Machine-learning estimates, not calculations

| Formula | Functional | Work of separation W_sep [J m-2] |
|---|---|---|
| I4/mmm TiGa3(101) on P21/c MoO2(100) | ML-r2SCAN+rVV10 | 2.32 |